{"formula": "non-crystalline Al₀.₄₇Si₀.₂₇Ca₀.₂₆O₁.₅₀₅", "xc": "ML-r2SCAN+rVV10", "remark": "a learned potential made the glass", "formation energy [eV/atom]": -3.2}
{"formula": "KAl7B14Sb7O44", "sg": "Pmn21", "xc": "ML-DFT (r2SCAN)", "static permittivity": 10}
{"formula": "Bi(0001) in contact with CaCO₃(101̄4) (calcite type)", "xc": "ML-r2SCAN+rVV10 with HSE06 band edges", "electron barrier [eV]": 3.7}
{"formula": "RaB2S3O13", "sg": "Pnma", "xc": "ML-DFT (r2SCAN)", "remark": "without LO-TO splitting", "top optical phonon [cm-1]": 1401}